ML estimates for real and hypothetical materials (not simulated directly)

[ML-r2SCAN with HSE06 band edges] rhombohedral ScY₃Li₄Te₈ in R3̄m, Hᵢ, in the growth that favours it most (remark: further charges may be stable): formation energy with Fermi level at valence band top (charge 0) = 2.21 eV
[ML-r2SCAN+rVV10 with HSE06 band edges] rhombohedral BTe in R3̄m, Nb_Te, in the growth that favours it most (remark: further charges may be stable): formation energy with Fermi level at valence band top (charge 0) = 3.46 eV
[ML-r2SCAN with HSE06 band edges] PtSnSe4 in P2/m, Pt vacancy, in the growth that favours it most (remark: further charges may be stable): formation energy with Fermi level at valence band top (charge 0) = 2.15 eV
[ML-r2SCAN with HSE06 band edges] K6HgSe4 in P63mc, Hg vacancy, in the growth that favours it most (remark: further charges may be stable): formation energy with Fermi level at valence band top (charge 0) = 1.66 eV